Machine-learning estimates, not calculations

trigonal Sc2C(10-10)/cubic CaF2(111) interface by ML-predicted r²SCAN+rVV10 (remark: this method failed a lab check: work of separation) → work of separation 1 J/m²
tetragonal BaNb4O6(001)/cubic CuI(100) interface by ML-predicted r²SCAN+rVV10 (remark: this method failed a lab check: work of separation) → work of separation 0.9 J/m²